{"formula": "NbRh₃/AlGaN₂(0001̄) stack", "xc": "ML-r²SCAN", "interfacial energy [J m-2]": 1.92}